# Properties predicted by machine learning for real and hypothetical materials

compound & space group & case & theory & result \\
\hline
CuNa5O2Se & P4/mmm, No. 123 & for T = 300 K & ML-r2SCAN & κL (isotopically pure) 2.3 W/(m·K) \\
GeNbTiZn & P-6m2, No. 187 & - & ML-r2SCAN & modulus of elasticity in shear 66 GPa \\
S3Sr & P21/m, No. 11 & - & ML-r2SCAN and r2SCAN+rVV10 & high-frequency dielectric constant 5.2 \\
Ga4Ti2Zr & I4/mmm, No. 139 & (114) facet & ML-r2SCAN & ΔE_CH3* (r2SCAN) 0.0 eV \\
La3Co3Zn & Cmcm & (112) surface & ML-r2SCAN & γ_surf 0.9 J/m2 \\
Br4KSc & C2/c, No. 15 & (110) facet & ML-r2SCAN+rVV10 & ionisation energy 6.7 eV \\
O9Ra3TiWZn & P63mc, No. 186 & for T = 300 K & ML-r2SCAN & κL (isotopically pure) 2.2 W/(m·K) \\
AuS2Sc & C2/m, No. 12 & - & ML-r2SCAN & high-frequency dielectric constant 7.6 \\